| Formula | Space group | Method | Remark | Estimated Eg [eV] |
|---|---|---|---|---|
| YCu3Sb3 | Pmn21 | ML-r²SCAN+rVV10 | - | 0.00 |
| tetragonal Ta4RhZn | P4/mcc | ML-r2SCAN meta-GGA | - | 0.00 |
| Ba3GaSb3 | Cmce | ML-r²SCAN+rVV10 | - | 0.38 |
| orthorhombic DyTm3Hg4 | Pnna | ML-r2SCAN meta-GGA | 4f levels left out | 0.00 |